Task: estimate the ML-HSE06+SOC result for the In0.5625Al0.1875Ga0.25As/InGaAs (In fraction 0.8125) interface, strained to InAs (001) (remark: this method failed a lab check).
Answer: hole barrier from In0.5625Al0.1875Ga0.25As into In0.8125Ga0.1875As -0.01 eV

Task: estimate the ML-r2SCAN meta-GGA result for the tungsten/4H-SiC(0001) contact.
Answer: interfacial energy per unit area (γ_int) 2.52 J m⁻²

Q: What does ML-r2SCAN meta-GGA give for Sr5Si3 on GaN(000-1)?
A: The interfacial energy per unit area (γ_int) is 0.84 J m⁻².

Task: estimate the ML-r2SCAN meta-GGA result for tetragonal U2CoSi4Pt3 [I4/mmm].
Answer: shear modulus 72 GPa

Q: What does ML-r²SCAN+rVV10 with HSE06 band edges give for a 1T-TaS2 contact to 1L-SnO (remark: this method failed a lab check)?
A: The electron Schottky barrier is 2.81 eV.

Task: estimate the ML-r2SCAN meta-GGA result for orthorhombic Rb2NaNb3N6 [C222].
Answer: electron effective mass 0.69 m₀

Task: estimate the ML-r2SCAN meta-GGA result for orthorhombic Y4AgGa3 [Imm2].
Answer: predicted band gap 0.00 eV

Q: What does ML-r²SCAN with hybrid band edges give for amorphous Ga0.7Zr0.3O1.65 on monolayer WSe2 (remark: a learned potential made the glass; this method failed a lab check)?
A: The conduction band offset (barrier for electrons) is 0.16 eV.

Task: estimate the ML-r²SCAN+rVV10 with HSE06 band edges result for the S vacancy in tetragonal Zn3BeS4 [I-42m] (at the defect's most favorable μ limit) (remark: further charges may be stable).
Answer: formation energy for E_F in the middle of the band gap 2.18 eV

Task: estimate the ML-r2SCAN meta-GGA result for monoclinic YV2Cr3Te8 [C2/m].
Answer: bulk modulus B_0 53 GPa

Q: What does ML-r2SCAN meta-GGA give for Mg2Au6Sn [I4/mcm]?
A: The plasma frequency is 6.02 eV.

Task: estimate the ML model of the study of a defect (r²SCAN, against HSE06's band edges) result for Cr on Sn's site in TiSn7O16 [Immm] (remark: further charges may be stable).
Answer: defect formation energy E_f (E_F at midgap, most favorable chemical potentials) 0.63 eV

Q: What does ML-r2SCAN meta-GGA give for rhombohedral In2Ru15Zn2 [R-3m]?
A: The predicted band gap is 0.00 eV.

Q: What does ML-r²SCAN+rVV10 give for CuGeAsS [Pmn21]?
A: The average linear thermal expansivity at T = 300 K is 8.9 10⁻⁶/K.

Q: What does ML-r²SCAN+rVV10 give for ScAl3N4(010) [wurtzite (11-20)] with a magnesium fluoride (100) overlayer (remark: this method failed a lab check)?
A: The ideal work of separation (W_sep) is 1.66 J m⁻².

Q: What does ML-HSE06 on a learned potential's paths give for vacancy-mediated Sr self-diffusion in monoclinic Sr2CdO3 [C2/c] (ion charge: 2, path: the easiest)?
A: The migration energy ΔE_m is 1.13 eV.

Q: What does ML-r²SCAN with HSE06 band edges give for N vacancy in BeP2N4 [Pnma] (remark: further charges may be stable)?
A: The ε(+1/0) − E_v is 2.95 eV.

Task: estimate the ML model of the study of a defect (r²SCAN, against HSE06's band edges, with one trapped carrier's self-interaction removed) result for N substituting for O in monoclinic KTl3(SeO3)2 [C2/m] (remark: further charges may be stable).
Answer: defect formation energy E_f (E_F at midgap, most favorable chemical potentials) 3.40 eV

Task: estimate the ML-r2SCAN meta-GGA result for a (10-10) slab of hexagonal Ag6Bi [P63/m].
Answer: surface energy γ 0.71 J m⁻²

Q: What does ML-r2SCAN meta-GGA give for a (0001) slab of trigonal Ti2C [P-3m1]?
A: The work function φ is 4.62 eV.

Q: What does ML-r2SCAN meta-GGA give for monoclinic CsGe2I5 [C2/m]?
A: The electronic part of the relative permittivity (ε_el) is 7.74.

Q: What does ML-r²SCAN+rVV10 give for I-42m Zr3GeO8(001) on Pm-3m BaSnO3(100), fit 2 (remark: this method failed a lab check)?
A: The ideal work of separation (W_sep) is 1.57 J m⁻².

Q: What does ML-r²SCAN+U give for Ca16Ni15UO48 [P-1]?
A: The shear modulus is 68 GPa.

Task: estimate the ML-r²SCAN with hybrid band edges result for the amorphous Nb2Ge2O9/1L-WSe2 interface (remark: a learned potential made the glass; this method failed a lab check).
Answer: conduction band offset (barrier for electrons) -0.05 eV